# Learned estimates of DFT results for real and hypothetical materials

With ML-r2SCAN+rVV10 with HSE06 band edges, we obtain for the interface between W (110) and GaN (11−20) an electron barrier of 0.98 eV.
Calculations on the interface between Ca (111) and Pb-ended PbTiO3 (100) with ML-r2SCAN+rVV10 with HSE06 band edges yield an electron barrier of 0.49 eV.
With ML-r2SCAN+rVV10 with HSE06 band edges, we obtain for the interface between CuPd (110) and CaO (110) an electron barrier of 2.59 eV.
Calculations on the interface between Ga (010) and Sc2Si2O7 (111) with ML-r2SCAN+rVV10 with HSE06 band edges yield an electron barrier of 2.12 eV.
Calculations on the interface between Pd (111) and MgO (001) with ML-r2SCAN+rVV10 with HSE06 band edges yield an electron barrier of 4.13 eV.
Calculations on Mo(110) on BeAl2O4(101) (olivine structure) with ML-r2SCAN+rVV10 with HSE06 band edges yield an electron barrier of 4.16 eV.
With ML-r2SCAN+rVV10 with HSE06 band edges, we obtain for the interface between NiAl (110) and Sr-ended SrHfO3 (101) an electron barrier of 1.92 eV.
Calculations on K(110) on SiO2(111) (α-cristobalite structure) with ML-r2SCAN+rVV10 with HSE06 band edges yield an electron barrier of 2.64 eV.
With ML-r2SCAN+rVV10 with HSE06 band edges, we obtain for the interface between CuZn (110) and KCl (110) an electron barrier of 2.99 eV.
With ML-r2SCAN+rVV10 with HSE06 band edges, we obtain for Re(0001) on LaGaO3(010) (orthorhombic perovskite structure) an electron barrier of 2.51 eV.
With ML-r2SCAN+rVV10 with HSE06 band edges, we obtain for the interface between CuZn (110) and Sn-ended CaSnO3 (010) an electron barrier of 1.32 eV.
With ML-r2SCAN+rVV10 with HSE06 band edges, we obtain for the interface between Pd (001) and polar orthorhombic hafnia-structured HfO2 (110) an electron barrier of 3.43 eV.
With ML-r2SCAN+rVV10 with HSE06 band edges, we obtain for the interface between In (101) and PbWO4 (001) an electron barrier of 0.95 eV.
Calculations on the interface between Cr (110) and NaCl (110) with ML-r2SCAN+rVV10 with HSE06 band edges yield an electron barrier of 1.68 eV.
Calculations on the interface between Pt3Sn (111) and PbF2 (110) with ML-r2SCAN+rVV10 with HSE06 band edges yield an electron barrier of 2.92 eV.
With ML-r2SCAN+rVV10 with HSE06 band edges, we obtain for the interface between Cu (001) and quartz-structured SiO2 (0001) an electron barrier of 2.31 eV.
Calculations on the interface between Au (111) and CaMoO4 (112) with ML-r2SCAN+rVV10 with HSE06 band edges yield an electron barrier of 1.39 eV.
With ML-r2SCAN+rVV10 with HSE06 band edges, we obtain for the interface between Sb (0001) and MgO (110) an electron barrier of 3.89 eV.
With ML-r2SCAN+rVV10 with HSE06 band edges, we obtain for the interface between Nb (110) and Li2CO3 (001) an electron barrier of 2.72 eV.
With ML-r2SCAN+rVV10 with HSE06 band edges, we obtain for the interface between Fe (110) and diamond-structured C (111) an electron barrier of 3.90 eV.
Calculations on the interface between In (101) and BaO (110) with ML-r2SCAN+rVV10 with HSE06 band edges yield an electron barrier of 0.39 eV.
With ML-r2SCAN+rVV10 with HSE06 band edges, we obtain for the interface between NiAl (110) and LiCl (001) an electron barrier of 4.51 eV.
Calculations on the interface between Pd (111) and tetragonal zirconia-structured HfO2 (001) with ML-r2SCAN+rVV10 with HSE06 band edges yield an electron barrier of 2.37 eV.
Calculations on Re(0001) on Sb2O3(100) (valentinite structure) with ML-r2SCAN+rVV10 with HSE06 band edges yield an electron barrier of 1.18 eV.